# Surrogate-model predictions for materials that may not exist

crystal & space group & functional & C$_{abs}$/V of a small sphere in water (400–700 nm) [μm²/μm³] \\
\hline
Sc$_{9}$InGa$_{3}$Sb$_{2}$ (scandium indium gallium antimonide) & Cmcm, orthorhombic & ML-r2SCAN & 18.4 \\